Estimates, from a fitted model

pretty sure the ML-estimated coefficient of thermal conductivity of Os2BiS2 is 9.2 W/mK
pretty sure the ML-estimated Debye temperature θ_D of DyNb2Co5 [I4/mmm] is 383 K
pretty sure the ML-estimated electronic permittivity of Cu3MoW2O12 is 5.1
pretty sure the ML-estimated coefficient of thermal conductivity of Mg0.3Zn0.7Se is 2.05 W/mK
pretty sure the ML-estimated Debye temperature θ_D of Zr2Sm2Te7 is 193 K
pretty sure the ML-estimated band gap of rubidium hexachlorohafnate (Fm-3m) is 4.51 eV
pretty sure the ML-estimated highest zone-centre phonon frequency of GaSb0.1As0.9 is 283 cm⁻¹
pretty sure the ML-estimated average atomic volume of NaEuSe2 is 26.1 Å³
pretty sure the ML-estimated Vickers hardness of Y0.8Be12Ti0.2 is 7.6 GPa
pretty sure the ML-estimated formation enthalpy of Ca3Lu4GeO11 is -3.45 eV/atom
pretty sure the ML-estimated elastic constant C12 of gadolinium disilicide is 41.8 GPa
pretty sure the ML-estimated band gap of SrCa3La8HgS17 is 2.95 eV